According to ML-DFT (r2SCAN), the lanthanum manganese rhodium germanide LaMnRhGe$_{2}$ [I-4m2] has a shear elastic modulus of 61 GPa.
At the ML-r2SCAN+U level, RbNH2SO3 [Pbca] shows a shear elastic modulus of 11.1 GPa.
At the ML-r2SCAN+D4 level, the yttrium scandium phosphide Y$_{3}$ScP$_{4}$ [R-3] shows a shear elastic modulus of 62 GPa.
At the ML-DFT (r2SCAN) level, the vanadium cobalt germanide VCo$_{6}$Ge$_{5}$ [Cmmm] shows a shear elastic modulus of 68 GPa.
At the ML-r2SCAN+U level, the barium calcium manganese oxide Ba$_{2}$CaMn$_{4}$O$_{9}$ [P1] shows a shear elastic modulus of 56 GPa.
At the ML-DFT (r2SCAN) level, Ba4Sr3Zn [P4/mmm] shows a shear elastic modulus of 7.3 GPa.
According to ML-DFT (r2SCAN), the Zr-Zn-Cs compound ZrZnCs [Cmmm] has a shear elastic modulus of 9.6 GPa.
At the ML-DFT (r2SCAN) level, the Fe-Ta-Au compound FeTaAu$_{4}$ [Cmmm] shows a shear elastic modulus of 40.6 GPa.